Machine-learning estimates, not calculations

surrogate r²SCAN+rVV10 predicts that Ir(100) deposited on PtSi(011) has a work of separation of 4.43 J/m².

surrogate r²SCAN+rVV10 predicts that TiRu(100) deposited on K3As(0001) (remark: this method failed a lab check: work of separation) has a work of separation of 1.27 J/m².

surrogate r²SCAN+rVV10 gives TiSe2(0001) deposited on TaGe2(0001) a work of separation of 1.01 J/m².

surrogate r²SCAN+rVV10 predicts that Ti3AlC(110) deposited on Ag(100) has a work of separation of 3.13 J/m².

surrogate r²SCAN+rVV10 predicts that TaRu(110) deposited on Li(111) has a work of separation of 2.46 J/m².

surrogate r²SCAN+rVV10 predicts that Ni2Si(001) deposited on Rh(100) has a work of separation of 4.72 J/m².

surrogate r²SCAN+rVV10 gives CuGaSe2(101) deposited on BaMgF4(010) a work of separation of 0.26 J/m².

surrogate r²SCAN+rVV10 gives P6/mmm NbAu2(10-11) on Pm-3m TbMg(100) a work of separation of 3.28 J/m².

surrogate r²SCAN+rVV10 gives AuZn(110) deposited on Gd2O3(110) (remark: this method failed a lab check: work of separation) a work of separation of 1.04 J/m².

surrogate r²SCAN+rVV10 predicts that Pnnm PtGe2(110) on I222 Ag2BaSnSe4(010) (remark: this method failed a lab check: work of separation) has a work of separation of 0.74 J/m².

surrogate r²SCAN+rVV10 predicts that Ho(10-11) deposited on Ti5Si3(0001) has a work of separation of 2.95 J/m².

surrogate r²SCAN+rVV10 predicts that Mg4Ta2O9(0001) deposited on Li3As(10-10) has a work of separation of 1.11 J/m².

surrogate r²SCAN+rVV10 predicts that Mo2N(001) deposited on Nb(100) has a work of separation of 3.94 J/m².

surrogate r²SCAN+rVV10 predicts that SrTl(100) deposited on Pt(110) has a work of separation of 3.64 J/m².

surrogate r²SCAN+rVV10 predicts that R-3m Pt2Te3(0001) on Pm-3n V3Sn(100) has a work of separation of 1.86 J/m².

surrogate r²SCAN+rVV10 predicts that CaAg(010) deposited on Tm(0001) has a work of separation of 1.54 J/m².

surrogate r²SCAN+rVV10 gives Bi2Ru2O7(110) deposited on A15 W(110) a work of separation of 5 J/m².

surrogate r²SCAN+rVV10 predicts that Li(110) deposited on ZrB2(10-11) has a work of separation of 2.13 J/m².

surrogate r²SCAN+rVV10 gives SrTiO3(110) deposited on CoF2(100) a work of separation of 1.86 J/m².

surrogate r²SCAN+rVV10 predicts that Fe(100) deposited on PtGe(011) has a work of separation of 2.75 J/m².

surrogate r²SCAN+rVV10 predicts that P63/mmc AuSn(0001) on Fd-3m Si(100) (remark: this method failed a lab check: work of separation) has a work of separation of 2.31 J/m².

surrogate r²SCAN+rVV10 gives MoP(10-10) deposited on CoSn2(100) a work of separation of 1.49 J/m².

surrogate r²SCAN+rVV10 gives Nb3Te(100) deposited on PdCoO2(0001) a work of separation of 4.8 J/m².

surrogate r²SCAN+rVV10 gives Y2O3(110) (bixbyite structure) with an Au(001) overlayer (remark: this method failed a lab check: a work of adhesion's change between two substrates) a work of separation of 1.05 J/m².